formula & space group & functional & result \\
\hline
tetragonal hafnium gallium cobalt nitride (Hf$_{13}$GaCo$_{3}$N$_{6}$) & P4/mmm, No. 123 & ML-r²SCAN & Drude plasma frequency 2.45 eV \\
Pt3Ge5 & P21 & ML-r²SCAN & plasma energy ħω_p (r2SCAN) 2.81 eV \\
tetragonal lanthanum iron ruthenium silicide (LaFeRuSi$_{2}$) & I-4m2, No. 119 & ML-r²SCAN & Drude plasma frequency 2.38 eV \\
orthorhombic Y$_{2}$Cu$_{5}$Pb intermetallic & Cmcm, No. 63 & ML-r²SCAN & Drude plasma frequency 3.39 eV \\
orthorhombic Ca$_{2}$Fe$_{3}$ intermetallic & Cmce, No. 64 & ML-r²SCAN & Drude plasma frequency 2.29 eV \\
tetragonal lanthanum palladium oxide (LaPd$_{2}$O$_{2}$) & I4/mmm, No. 139 & ML-r²SCAN & Drude plasma frequency 3.48 eV \\
ZnGa2Al2 & Ibam & ML-r²SCAN & Drude plasma frequency 7.24 eV \\
ScGaZn6 & P-6m2 & ML-r²SCAN & Drude plasma frequency 5.52 eV \\
triclinic Sc$_{3}$PaMn$_{2}$Pd$_{2}$ intermetallic & P-1, No. 2 & ML-r²SCAN & Drude plasma frequency 2.06 eV \\
Zr6Ga5Si & Immm & ML-r²SCAN & Drude plasma frequency 4.15 eV \\
trigonal V$_{3}$Ni$_{4}$Ga$_{2}$ intermetallic & P-3m1, No. 164 & ML-r²SCAN & plasma energy ħω_p (r2SCAN) 2.05 eV \\
Ta4CrMn & P4/mmm & ML-r²SCAN & Drude plasma frequency 5.55 eV \\
trigonal Ti$_{15}$Sn$_{5}$C$_{3}$N$_{2}$ & P-3m1, No. 164 & ML-r²SCAN & Drude plasma frequency 2.21 eV \\
tetragonal BaMgRuGa$_{2}$ intermetallic & P4/mmm, No. 123 & ML-r²SCAN & Drude plasma frequency 2.83 eV \\
rhombohedral tantalum cobalt boride (Ta$_{3}$CoB$_{7}$) & R-3m, No. 166 & ML-r²SCAN & Drude plasma frequency 3.75 eV \\
orthorhombic Ca$_{7}$GeMo$_{16}$Rh$_{14}$ & Cmme, No. 67 & ML-r²SCAN & Drude plasma frequency 2.69 eV \\
monoclinic strontium palladium arsenide (Sr$_{2}$Pd$_{6}$As) & C2/m, No. 12 & ML-r2SCAN, from the Fermi surface & average unscreened plasma frequency 3.38 eV \\
hexagonal yttrium cobalt boride (Y$_{2}$Co$_{7}$B$_{3}$) & P6/mmm, No. 191 & ML-r²SCAN & Drude plasma frequency 2.19 eV \\
tetragonal Ta$_{2}$Ni$_{9}$Cu intermetallic & P4/mmm, No. 123 & ML-r²SCAN & Drude plasma frequency 2.46 eV \\
orthorhombic Nb$_{4}$Ga$_{3}$Ge$_{14}$Bi$_{3}$Pd$_{4}$ & Cmmm, No. 65 & ML-r²SCAN & Drude plasma frequency 2.67 eV \\
tetragonal Pd$_{12}$MgLa$_{3}$ intermetallic & P4/mmm, No. 123 & ML-r²SCAN & Drude plasma frequency 3.54 eV \\
monoclinic Mg$_{4}$NbAl$_{5}$Ga$_{3}$Ni$_{2}$ & P2$_{1}$/c, No. 14 & ML-r²SCAN & Drude plasma frequency 3.41 eV \\
tetragonal Mg$_{6}$GaCo$_{15}$B$_{6}$W$_{3}$Au$_{6}$ & P4/mmm, No. 123 & ML-r²SCAN & Drude plasma frequency 2.54 eV \\
orthorhombic tungsten nickel boride (WNiB$_{3}$) & Cmcm, No. 63 & ML-r²SCAN & Drude plasma frequency 4.25 eV \\